This document contains no calculations or measurements, only machine-learned estimates of what each named method would give. Some random noise has been added.

If you need the relaxed work of separation for Ag(111) on spinel-type MgAl2O4(001) with a sheet density of 3.1e14 O atoms per cm² trapped beneath the film (remark: this method failed a lab check: a work of adhesion's change between two substrates), ML-r2SCAN+rVV10 gives 1.01 J/m2.
Note that the ML-r2SCAN+rVV10 relaxed separation work (lower of the values for leaving the impurity on the film or on the substrate) for the interface between TiN(001) and sinoite-type Si2N2O(110) containing an amount of O equivalent to 0.18 ML (remark: this method failed its lab check) is about 1.7 J/m2.
With exchange and correlation described by ML-r2SCAN+rVV10, the work of separation after relaxation for an interface holding H at 7.7 atoms per nm² between Pt(111) and corundum-type Al2O3(0001) (remark: this method failed a lab check: a work of adhesion's change between two substrates) is about 1.46 J/m².
Our ML-r2SCAN+rVV10 estimate of the interfacial work of separation for a layer of CuAu(101) on a substrate of LiF(001) (rock salt structure) with 12.7 Cl atoms per square nanometre sandwiched between them (remark: this method failed a lab check: a work of adhesion's change between two substrates) is about 0.5 J/m2.
Evaluating the relaxed film-substrate work of separation for the Bi(0001)/fluorite-type NiSi2(110) interface after the addition of 8.2 atoms/nm² of Ti (remark: this method has passed no lab check, and failed one on pairs that react) with ML-r2SCAN+rVV10 gives 1.86 J/m2.
Using ML-r2SCAN, we find that the relaxed work of separation (impurity left on the energetically preferred surface) for the RuAl(110)/rock salt-type TiC(001) boundary decorated with 5.4 F atoms per square nanometre (remark: not checked against measurements) is 0.39 J/m².
For the relaxed work of separation (impurity left on the energetically preferred surface) for Ag(111) on IrO2(110) (rutile structure) with S at a dose of 1.2e15 cm^-2 between them (remark: this method has passed no lab check, and failed one on pairs that react), the ML-r2SCAN+rVV10 value is 1.0 J/m2.
Property: relaxed work of separation (cost per unit area of detaching the film, with the impurity on the more favourable face); system: MgF2(101) (rutile structure) covered first with an amount of H equivalent to 0.21 ML and then with Be(0001) (remark: not checked against measurements); ML-r2SCAN value: about 0.08 J/m².
